A fitted model's guesses for materials that may not exist (not first-principles results)

| compound | symmetry | case | functional | remark | charge-state transition level (1+/0) referenced to the VBM [eV] |
|---|---|---|---|---|---|
| monoclinic lanthanum vanadate | - | hydrogen interstitial defect (H$_\text{i}$) | ML-HSE | further charges may be stable | 3.42 |
| BaSr$_{2}$Li$_{12}$Sb$_{6}$ | Pm | vanadium on the lithium site | ML-r2SCAN with HSE06 band edges | further charges may be stable | 0.56 |